Estimates for ideal, clean interfaces

crystal & theory & remark & work of separation [J/m²] \\
\hline
Im3̄m W(110) on Pm3̄m KMgF₃(110) & surrogate r2SCAN+rVV10 & this method failed a lab check: work of separation & 0.7 \\
I4/mcm Ni₂B(101) on P6/mmm YCu₅(101̄0) & surrogate r2SCAN+rVV10 & - & 3.64 \\
P42/nmc Nb4O5(100) on Pm-3m CsBr(110) & surrogate r2SCAN+rVV10 & this method failed a lab check: work of separation & 0.76 \\
P63/mmc Tm(10-10) on I4/mmm Ba4Sb2O(001) & surrogate r2SCAN+rVV10 & this method failed a lab check: work of separation & 1.1 \\
C2/m Ga₂O₃(100) on Ibam SiS₂(100) & surrogate r2SCAN+rVV10 & - & 0.2 \\
Fm-3m VN(100) on Fd-3m LaRh2(100) & surrogate r2SCAN+rVV10 & - & 2.38 \\
Cu(001) on top of Ni₂Si(101) & surrogate r2SCAN+rVV10 & this method has passed no lab check, and failed one on pairs that react & 3.42 \\
Fm3̄m PbSe(100) on R3̄ Ba₂BiSbO₆(011̄2) & surrogate r2SCAN+rVV10 & - & 0.64 \\
Im3̄m Mo(100) on I4̄2d CuInS₂(110) & surrogate r2SCAN+rVV10 & this method failed a lab check: work of separation & 2.78 \\
Fm3̄m ThN(100) on P2₁/m MoTe₂(001) & surrogate r2SCAN+rVV10 & - & 1.37 \\
Pt(001) on top of B-terminated MgB₂(101̄4) & surrogate r2SCAN+rVV10 & this method has passed no lab check, and failed one on pairs that react & 4.3 \\
Pm3̄m NbRh₃(111) on Pm3̄m PrHg(111) & surrogate r2SCAN+rVV10 & - & 3.18 \\
Pm-3m Ti3InN(111) on R-3m Ba3V2O8(0001) & surrogate r2SCAN+rVV10 & this method failed a lab check: work of separation & 1.11 \\
I-42d CuInTe2(110) on R-3 ZnSnF6(01-12) & surrogate r2SCAN+rVV10 & - & 0.29 \\
Fd3̄m ZrMo₂(111) on P6₃/mmc BN(0001) & surrogate r2SCAN+rVV10 & this method failed a lab check: work of separation & 0.85 \\
Pm3̄m MgAg(100) on P6/mmm LaZn₅(101̄0) & surrogate r2SCAN+rVV10 & - & 2.26 \\
Mo(110) on Ta-ended Ta2N(10−11) (ε-Fe2N structure) & surrogate r2SCAN+rVV10 & this method has passed no lab check, and failed one on pairs that react & 4.8 \\
P-3m1 PtSe2(0001) on I4/mcm CoSn2(100) & surrogate r2SCAN+rVV10 & - & 0.62 \\
Fm3̄m Cu(111) on P312 SrGeTeO₆(112̄2) & surrogate r2SCAN+rVV10 & this method failed a lab check: work of separation & 1.33 \\
Cmcm YGe(001) on I-42d AgGaSe2(110) & surrogate r2SCAN+rVV10 & this method failed a lab check: work of separation & 1.58 \\
Ba(110) on top of BaO-terminated BaTiO₃(001) & surrogate r2SCAN+rVV10 & this method failed a lab check: a work of adhesion's change between two substrates & 0.42 \\
P6₃/mmc Hf₃Al₃C₅(0001) on R3̄m PtTe(0001) & surrogate r2SCAN+rVV10 & - & 1.51 \\
Im3̄m V(111) on R3̄m Sb(0001) & surrogate r2SCAN+rVV10 & - & 2.98 \\
I4/mcm Hf₂Si(001) on Fm3̄m K₂O(110) & surrogate r2SCAN+rVV10 & this method failed a lab check: work of separation & 1.5 \\
P4/mmm CoPt(101) on P6₃/mmc LaSeF(0001) & surrogate r2SCAN+rVV10 & this method failed a lab check: work of separation & 1.05 \\
Ta(110) on top of HfSi₂(111) & surrogate r2SCAN+rVV10 & this method has passed no lab check, and failed one on pairs that react & 4.17 \\
I-4 Ti3Ge(101) on P-3m1 MgBe2N2(0001) & surrogate r2SCAN+rVV10 & this method failed a lab check: work of separation & 1.59 \\
Fd-3m TiW(111) [bcc (111)] on Pmmn Cu3Al(100) & surrogate r2SCAN+rVV10 & - & 3.48 \\
Im-3m Nb(111) on P-3m1 Nd2O2S(0001) & surrogate r2SCAN+rVV10 & this method failed a lab check: work of separation & 1.91 \\
R3̄m GeSb₂Te₄(0001) on Fm3̄m CaF₂(110) & surrogate r2SCAN+rVV10 & - & 0.26 \\
Pm3̄m VIr₃(100) on I4/mmm BaO₂(001) & surrogate r2SCAN+rVV10 & this method failed a lab check: work of separation & 4.25 \\
Fm-3m Co(100) on I41md TaAs(001) & surrogate r2SCAN+rVV10 & - & 5.25 \\